Values estimated by a neural network for known or invented materials (not simulated directly):

tetragonal TiWV6 [P4/mmm, no. 123]
functional: ML-DFT (r2SCAN)
ρλ: 8 ×10⁻¹⁶ Ω m²

Ca2Hf2Cd2PoSO12 [P21/c]
functional: ML-r2SCAN+U
density of states effective mass of holes: 5 m0

monoclinic SiSe2 [P21/c, no. 14], Se vacancy defect
functional: ML-r2SCAN+rVV10 with HSE06 band edges
remark: further charges may be stable
transition level ε(0/-) measured down from the CBM: 0.5 eV

CaY3Mn4 [P4/mmm]
functional: ML-DFT (r2SCAN)
imaginary part of the relative permittivity at 633 nm: 12

monoclinic Mn3V(PO4)4 [Pm, no. 6]
functional: ML-r2SCAN+U shifted to the HSE06 gap
photon energy hν at the 10 per micron onset of direct absorption: 2.4 eV

monoclinic SrReN2 [P21/c, no. 14]
functional: ML-DFT (r2SCAN)
phonon free energy at 100 K: 58 meV/atom

NiIn2Al2 [C2/c]
functional: ML-DFT (r2SCAN)
reflectance at 450 nm: 69 %

monoclinic Ra2Ir2Al3Sn [Cm, no. 8]
functional: ML-DFT (r2SCAN)
resistivity–mean free path product along the best axis: 15 ×10⁻¹⁶ Ω m²

orthorhombic TaOF3 [P212121, no. 19]
functional: ML-DFT (r2SCAN)
position of the strongest infrared absorption band: 660 cm^-1

Na7CuMo4O16 [P2/m]
functional: ML-DFT (r2SCAN)
bulk modulus: 43 GPa

hexagonal Mn8Tl8V3CrSe16 [P63mc, no. 186]
functional: ML-r2SCAN+rVV10 and r2SCAN
polaron binding energy for holes: 35 meV

monoclinic CdB4S7 [Cc, no. 9]
functional: ML-DFT (r2SCAN)
volume: 16 Å3/atom

Ta5Nb2B2Sb3 [C2]
functional: ML-DFT (r2SCAN)
largest principal value of ω_p: 3.0 eV

orthorhombic Zr5Co6Ag10Bi6 [Cmce, no. 64]
functional: ML-DFT (r2SCAN)
density of states at the Fermi level: 0.37 per eV per atom

orthorhombic KHo2Ag3Te5 [Cmcm, no. 63]
functional: ML-r2SCAN+rVV10
phonon free energy at 100 K: 6 meV/atom

orthorhombic LaNi2CuSi2 [Cmmm, no. 65]
functional: ML-DFT (PBEsol)
net magnetization: 0.00 μB/atom